All results below come from a machine-learned surrogate that estimates what the named method would give; none is a calculation or measurement. Some random noise has been added.

At the estimated r2SCAN+rVV10 level, the interfacial work of separation for WO3(010) (monoclinic tungsten trioxide structure) covered first with 2.7e14 atoms/cm² of Mn and then with Pt(111) (remark: this method failed a lab check: a work of adhesion's change between two substrates) is 0.82 J/m².
For a film of Sn(100) on ZrO2(210) (polar orthorhombic hafnia structure) with S at 9.5 atoms per nm² at the interface (remark: not checked against measurements), we find the estimated r2SCAN relaxed work of separation (impurity left on the energetically preferred surface) to be 0.5 J/m².
The estimated r2SCAN+rVV10 functional places the separation energy per unit area (after relaxation, impurity kept on the side that minimizes the energy) for Ti(0001)/ScN(001) (rock salt structure) with B at an areal density of 4.0 nm^-2 between film and substrate (remark: this method failed its lab check) at about 2.39 J/m².
For the TiAl(101)/polar orthorhombic hafnia-type HfO2(210) interface after the addition of Si at 0.81 monolayer coverage (remark: this method failed a lab check: a work of adhesion's change between two substrates), the relaxed film-substrate work of separation expected from estimated r2SCAN+rVV10 is 1.13 J/m2.
Using estimated r2SCAN, we find that the relaxed interfacial work of separation for the Rh(111)/delafossite-type PtCoO2(01-12) junction incorporating an amount of S equivalent to 2/3 ML (remark: not checked against measurements) is 0.6 J/m².
Result for spinel-type ZnGa2O4(001) covered first with 5.8e14 atoms/cm² of Al and then with CuPd(110) (remark: not checked against measurements), estimated r2SCAN level, relaxed film-substrate work of separation: 2.1 J/m².
Evaluating the work of separation after relaxation for the Ni(111)-on-Ta-ended tungsten carbide-type TaN(0001) interface carrying Al at a dose of 3.0e14 cm^-2 (remark: this method has passed no lab check, and failed one on pairs that react) with estimated r2SCAN+rVV10 gives 5.3 J/m².
In the estimated r2SCAN+rVV10 description of CuPd(110) on rutile-type GeO2(110) with P at a dose of 7.5e14 cm^-2 between them (remark: this method failed a lab check: a work of adhesion's change between two substrates), the relaxed adhesion energy (work per area to split the interface, minimized over which surface keeps the impurity) is 1.1 J/m².
The film-substrate work of separation (including relaxation, with the impurity remaining on the surface where it is more stable) for an interface holding an amount of N equivalent to 0.56 ML between RuAl(110) and β-silicon nitride-type Si3N4(10-10) (remark: this method failed its lab check), according to estimated r2SCAN+rVV10, is 2.4 J/m2.
[estimated r2SCAN+rVV10] The relaxed interfacial work of separation for TiN(001) in contact with Zr-ended ZrB2(0001) (aluminium diboride structure) across an interface containing 8.7e14 N atoms per square centimetre (remark: this method has passed no lab check, and failed one on pairs that react) is 1.21 J/m2.
